Compound	Symmetry	Case	Theory	Adsorption energy of H2O by r2SCAN [eV]
rhombohedral Y$_2$Rh$_{17}$	R$\bar{3}$m	(11$\bar{2}$0) face	ML-DFT-r2SCAN	-0.93